crystal, space group, case, functional, remark, result
AuGa on AlSb(110), -, -, ML-r²SCAN, -, interface energy 0.5 J/m²
monolayer GeS on NiTe2, -, -, ML-r2SCAN+rVV10 with HSE06 band edges, this method failed a lab check, electron barrier 1.4 eV
amorphous In71W17Sn12 oxide, -, -, ML-r2SCAN+rVV10, a learned potential made the glass, density 6.9 g/cm³
Fe2ZnAl, "Fm-3m, cubic", -, ML-r²SCAN, -, plasma frequency 4.6 eV
LiGd(CN2)2, P21/m, (001) surface, ML-r²SCAN, -, ionization potential 6.0 eV
melt-quenched amorphous B7Co13Fe63P17, -, -, ML-r²SCAN, a learned potential made the glass, density 7.2 g/cm³
Mg7BeZnHg8Te17, P2/m, -, ML-HSE06, -, estimated band gap 1.3 eV
TiN(100) on top of CuAlSe2(103), -, -, ML-r2SCAN+rVV10 with HSE06 band edges, this method failed a lab check, electron barrier 1.0 eV
Pcca BiGaO3(001) on Fm-3m NaCl(100), -, -, ML-r2SCAN+rVV10 with HSE06 band edges, -, valence offset (film less substrate) 1.0 eV
VCrRhIr(031) surface, "Pmmm, orthorhombic", -, ML-r²SCAN, -, surface energy 2.6 J/m²
Nb8Mn(31-1) surface, "C2/m, monoclinic", -, ML-r²SCAN, -, surface energy 2.3 J/m²
"glassy Nb2O5-WO3-ZnO-Al2O3 (28.2 mol% ZnO, 27.5 mol% Nb2O5 and 13.4 mol% Al2O3, balance WO3)", -, -, ML-r²SCAN, a learned potential made the glass, static dielectric constant 13
P4/nmm BaHBr(101) on P4mm BaTiO3(110), -, -, ML-r2SCAN+rVV10 with HSE06 band edges, -, valence offset (film less substrate) 0.9 eV
Na2CuHfO4, C2/m, -, ML-r2SCAN+U, -, estimated band gap 2.1 eV
AlZr2Se6, "Pm, monoclinic", -, ML-r2SCAN+rVV10, -, bulk modulus 32 GPa
LiMgCoF6, "P-31c, trigonal", -, ML-r²SCAN, -, formation energy -3.0 eV per atom
"glassy ZnO-SiO2 (38 mol% SiO2, balance ZnO)", -, -, ML-r2SCAN with HSE06's shift, a learned potential made the glass; this method failed a lab check, estimated Tauc gap 3.7 eV
Bi2O2(SO4), "C2/c, monoclinic", at 300 K, ML-r²SCAN, -, isotopically pure lattice thermal conductivity 1.4 W/(m K)
Ga5P3Se3, Pmm2, "C on P's site, in the growth that favours it most", ML-r2SCAN with HSE06 band edges, further charges may be stable, formation energy with Fermi level in mid gap 1.4 eV
AuCu3 contact to InGaP2(001), -, -, ML-r2SCAN with HSE06 band edges, this method failed a lab check, electron barrier 0.9 eV
Sr2Ag2Sn(11-1) surface, "C2/c, monoclinic", -, ML-r²SCAN, -, work function 2.9 eV
SrZrO3/KTa0.5Nb0.5O3 on SrTiO3(001), -, -, an ML model of a dielectric-dependent hybrid+SOC, this method failed a lab check, electron barrier from the first layer into the second -2.3 eV
Ni26Nb8N9(001) surface, "Amm2, orthorhombic", -, ML-RPBE, -, adsorption energy of H by RPBE -0.3 eV
"glassy Ta2O5-La2O3-HfO2 (27.6 mol% HfO2 and 24.1 mol% La2O3, balance Ta2O5)", -, -, ML-r2SCAN+rVV10, a learned potential made the glass, density 7.7 g/cm³